Estimated by a model fitted to DFT

## α-quartz GeO2 (P3121), substitutional C on the O site with Ta on the Ge sublattice as its nearest neighbour
ML-estimated HSE06 results
remark: shallow levels aren't counted
+3/+2 charge-state transition energy above the VBM: 1.61 eV

## MoS2 (P63/mmc), -1 state of the P interstitial, bulk 2H
ML-r2SCAN results
migration barrier: 0.99 eV

## monoclinic ZrO2, Si on Zr's site next to interstitial H
ML-HSE06 results
fixed-charge binding energy (q = +1): 0.7 eV

## monoclinic HfO2, complex of F on the O site and substitutional Si on the O sublattice
ML-estimated HSE06 results
remark: shallow levels aren't counted
distance of the +1/0 level below the conduction band: 2.55 eV

## InGaZnO4 (P2/m), one Se atom in place of a host O atom adjacent to N substituting for O, an ordered alloy
surrogate HSE06 results
binding energy for E_F pinned at the valence band's top: -1.6 eV

## theta-Al2O3, Co_i defect and substitutional As on the O site side by side
estimated HSE06 results
pair binding energy (As_O(+1) + Co_i(+2) → As_O–Co_i(+3)): -0.39 eV

## 4H-SiC, Cr(i), q = +3
ML-estimated r2SCAN results
migration barrier: 3 eV

## wurtzite GaN, C_i interstitial beside the gallium vacancy
surrogate HSE06 results
remark: shallow levels aren't counted
+1/0 ionization level above the VBM: 1.43 eV

## wurtzite AlN, 1NN complex of interstitial K with substitutional Ca on the Al site
estimated HSE06 results
binding energy with the Fermi level at the valence band's top: 0.06 eV

## alpha-quartz SiO2 (P3221), interstitial F next to interstitial Li
ML-HSE06 results
binding energy (attraction positive) for F_i(-1) + Li_i(+1) → F_i–Li_i(0): 1.49 eV

## diamond cubic Si, C_i-Li_i pair
estimated HSE06 results
complex binding energy with E_F at the conduction band's bottom: 1.3 eV

## tetragonal SrTiO3 (I4/mcm), interstitial H immediately neighbouring Y substituting for Ti
ML-HSE06 results
binding energy (positive if they attract) (Fermi level at the conduction band's bottom): -0.1 eV

## β-Ga2O3, substitutional molybdenum on the gallium sublattice beside chlorine at an oxygen site
surrogate HSE06 results
association energy for Cl_O(+1) + Mo_Ga(0) → Cl_O–Mo_Ga(+1): 0.02 eV

## zinc-blende GaAs (F-43m), Cl occupying one As site adjacent to a vacant As site
estimated HSE06 results
complex binding energy for total charge +1: 1.13 eV

## SiGe, ordered as zinc blende (the real alloy is random), As_Si-Hf_Si pair
estimated HSE06 results
complex binding energy with E_F at the conduction band's bottom: 0.04 eV

## HfZrO4 (Pc), extra Zr atom between lattice sites adjacent to Sc at a site normally held by Hf, an ordered alloy
ML-predicted HSE06 results
remark: shallow levels aren't counted
location of ε(-1/-2) above the valence band edge: 5.14 eV